| formula | space group | functional | remark | result |
|---|---|---|---|---|
| CrSr2Sb3As4 | P-4m2 | ML-r2SCAN meta-GGA | probably metallic, and in good metals electrons carry most of the heat | lower limit of lattice thermal conductivity 0.430 W/m-K |
| Rh9Zn4Sc6Y7 | P63mc | ML-r2SCAN meta-GGA | - | ρλ product along the best axis 31.4 ×10⁻¹⁶ Ω m² |